Estimated by a model fitted to DFT

hexagonal Be(0001) grown on hexagonal Si3N4(10-10)
functional: ML-predicted r2SCAN+rVV10
remark: this method failed a lab check: work of separation
interfacial work of separation: 2.24 J m-2

cubic LaNi2(100) grown on bcc W(100)
functional: ML-predicted r2SCAN+rVV10
interfacial work of separation: 4.01 J m-2

P-6m2 MoC(10-10) on R-3m CuAlO2(01-12)
functional: ML-predicted r2SCAN+rVV10
remark: this method failed a lab check: work of separation
interfacial work of separation: 1.69 J m-2

Fd-3m Si(111) on Fm-3m LuN(100)
functional: ML-predicted r2SCAN+rVV10
interfacial work of separation: 1.77 J m-2

TiSi2(001) (Cmcm) grown on B27-TiB(001)
functional: ML-predicted r2SCAN+rVV10
interfacial work of separation: 3.62 J m-2

fcc Pd(111) grown on monoclinic MoO2(100)
functional: ML-predicted r2SCAN+rVV10
interfacial work of separation: 2.06 J m-2

Pm-3m CoAl(110) on I-42d ZnSnAs2(110)
functional: ML-predicted r2SCAN+rVV10
remark: this method failed a lab check: work of separation
interfacial work of separation: 1.97 J m-2

cubic Nb3Sn(100) grown on rhombohedral Ti5Al2C3(0001)
functional: ML-predicted r2SCAN+rVV10
interfacial work of separation: 3.92 J m-2